Estimates for ideal, clean interfaces

At the ML-r²SCAN+rVV10 level, tetragonal TiAl3(001) grown on CsCl-type TbMg(100) shows a work of separation of 2.95 J/m².

At the ML-r²SCAN+rVV10 level, orthorhombic Si2N2O(110) grown on cubic C(111) shows a work of separation of 2.63 J/m².

At the ML-r²SCAN+rVV10 level, δ-TaNi3(001) grown on hexagonal Ti(0001) shows a work of separation of 5.09 J/m².

According to ML-r²SCAN+rVV10, fcc Cu(111) grown on tetragonal PbTiO3(210) (remark: this method failed a lab check: work of separation) has a work of separation of 1.2 J/m².